Properties predicted by machine learning for possibly hypothetical materials (not first-principles results):

compound; symmetry; system; method; result
Nb₃Rh/InGaAs₂(001); -; -; ML-r²SCAN; interface energy 0.49 J/m²
Pt3Sn(111) on PbF2(110) (fluorite structure); -; -; ML-r2SCAN+rVV10 with HSE06 band edges; electron barrier 2.92 eV
orthorhombic CdC₂H₃VO₃·H₂O; Pmn2₁; -; ML-r2SCAN and r2SCAN+rVV10; electronic permittivity 3.16
hexagonal Ba₅In₅Sn; P6̄m2; In/Sn site exchange, charge: 0; ML-r²SCAN; energy to exchange two nearby atoms 0.69 eV